Estimates, from a fitted model

Table. ML-estimated band-gap energy [eV].
ZnCu2SnPb3Se7 = 0.91
AlS = 2.64
EuZn3Fe4S12 (space group Im-3) = 0.65
AlSb0.99P0.01 = 1.63
Mg0.9Cd0.1Se = 3.74
Sr3Fe2O5H2 = 1.67
CoOF = 1.93
As4CaMn2Y2 = 0.60
LaYbPO (space group P4/nmm) = 0.68
MoBi8O15 = 2.86
CsCe0.9La0.1CdSe3 (space group Cmcm) = 2.33
NaInSn3Se8 = 1.57
BaPr0.06Sm1.94CdO5 = 3.94
CsPbBr0.94Cl2.06 = 2.71
Cs2SnBr4.47Cl1.53 = 3.27
La2AlN3 = 2.57
BaGeN2 = 3.27
CeMg3P3 (space group P63/mmc) = 0.91
Mn0.16TePb0.84 = 0.45
Na0.97Cu0.03In5S8 = 2.17
Ge0.02Al0.98N = 5.96
Al0.25Ga0.75P = 2.34
Sr3MnPt0.95Pd0.05O6 (space group C2/c) = 1.94
KRbPbSe3 = 1.36